Surrogate-model predictions for possibly hypothetical materials.

At the ML-r2SCAN+rVV10 level, LiY3GeS7 (space group No. 173) (evaluated at temperature T = 300 K) shows an isotopically pure lattice thermal conductivity of 2.16 W/(m K). At the ML-r2SCAN with HSE06 band edges level, antisite nitrogen on the indium sublattice in Ga3InN4 (space group No. 6) (Δμ at the growth limit of lowest defect ΔH_f) (remark: further charges may be stable) shows a formation energy with Fermi level in mid gap of 6.66 eV. According to ML-r2SCAN, TiMo3C4 (space group No. 164) has a resistivity at 300 K of 41.1 μΩ cm. At the ML-r2SCAN+rVV10 with HSE06 band edges level, interstitial P in NaCd4P3 (space group R-3m) (remark: further charges may be stable) shows a transition level above valence band (+1/0) of 0.56 eV.